Estimates from a network trained on simulations for real and hypothetical materials:

ML-DFT (r2SCAN) gives a V/BP(110) Schottky junction an interfacial energy of 0.48 J/m^2.
ML-HSE06 + spin-orbit coupling predicts that the interface of In0.0625Al0.4375Ga0.5N with AlGaN (Al fraction 0.75) (substrate: Al0.1875Ga0.8125N(10−10)) (remark: this method failed a lab check) has a valence band offset E_v(first layer) − E_v(second layer) of 0.27 eV.
ML-HSE06 + spin-orbit coupling predicts that AlP/In0.1875Al0.125Ga0.6875As0.0625P0.9375 on AlAs0.4375P0.5625(001) (remark: this method failed a lab check) has a conduction band offset E_c(second layer) − E_c(first layer) of 0.56 eV.
ML-DFT (r2SCAN) gives Ce2Sc2O7 (Fd-3m) a formation enthalpy of -3.68 eV per atom.
ML-DFT (r2SCAN) gives Sr in hcp Co at 600 K a GB segregation free energy of -1.86 eV.
ML-DFT (r2SCAN) gives the nickel molybdenum tungsten carbide NiMo6W6C (P4/mmm) a formation enthalpy of 0.01 eV per atom.
ML-r2SCAN+rVV10 predicts that the barium tungsten rhenium nitride BaW3ReN5 (P4mm) has a shear elastic modulus of 119 GPa.
ML-DFT (r2SCAN) predicts that amorphous Co64N20Zn16 (remark: a learned potential made the glass) has an E_form of 0.14 eV per atom.
ML-DFT (r2SCAN) gives a-HfSiO4 covered by crystalline WZrC2, with 4.5 O/nm² at the interface (remark: a learned potential made the glass) an unrelaxed work of adhesion of 1.79 J/m^2.
ML-r2SCAN with HSE06 band edges gives F on O's site in Y3ScO6 (R-3) (in the growth that favours it most) (remark: further charges may be stable) a defect formation enthalpy with the Fermi energy at midgap of -1.29 eV.
ML-DFT (r2SCAN) gives the calcium gallium antimonide Ca3GaSb3 (P6_3/m) a shear elastic modulus of 19.7 GPa.
ML-r2SCAN+rVV10 predicts that the BaF2(111)/AlN(0001)A interface (remark: this method failed a lab check) has an ideal work of separation of 1.72 J/m^2.
ML-r2SCAN+rVV10 with HSE06 band edges predicts that SrCN2(11-20) grown on AgTcO4(001) has a valence band offset E_v(film) − E_v(substrate) of 1.35 eV.
ML-hybrid DFT (HSE06) predicts that Ca2HfZrO6 (P21/c) has a static dielectric constant κ of 31.4.
ML-r2SCAN+rVV10 predicts that the Pt3Te4(0001)/hexagonal GaN(0001)A interface (remark: this method failed a lab check) has an ideal work of separation of 1.21 J/m^2.
ML-r2SCAN+rVV10 with HSE06 band edges gives CaWO4(001) grown on CsAuCl3(001) a valence band offset E_v(film) − E_v(substrate) of -2.61 eV.
ML-hybrid DFT (HSE06) gives MgAg3Au2 intermetallic (Cmmm) an estimated energy band gap of 0.00 eV.
ML-r2SCAN+rVV10 with HSE06 band edges gives P42/mnm RuO2(110) on Cmce BaB2Se6(001) (remark: this method failed a lab check) an n-SBH of 2.07 eV.
ML-r2SCAN and r2SCAN+rVV10 predicts that the cesium rubidium copper phosphide CsRb4CuP2 (P6_3/mmc) has an electronic contribution to the dielectric constant of 5.65.
ML-DFT (r2SCAN) predicts that a neutral N vacancy in MnAl3N4 (P3m1) (N-rich) has a formation enthalpy of 2.04 eV.
ML-DFT (r2SCAN) gives the palladium–molybdenum anti-site defect pair in MoNi4Pd3 intermetallic (I4/mmm) (charge: 0) a formation energy of a pair of neighbouring anti-site defects of 0.24 eV.
ML-r2SCAN+rVV10 predicts that germanium selenide (GeSe) (Imm2) has a CBM effective mass of 0.29 m_e.
ML-hybrid DFT (HSE06) predicts that HfTiCo2Bi2 (P-1) has an electronic contribution to the dielectric constant of 19.2.
ML-HSE06 + spin-orbit coupling predicts that In0.5625Al0.0625Ga0.375As/In0.1875Al0.8125As0.6875Sb0.3125 on InP(001) (remark: this method failed a lab check) has a conduction band offset E_c(second layer) − E_c(first layer) of 0.92 eV.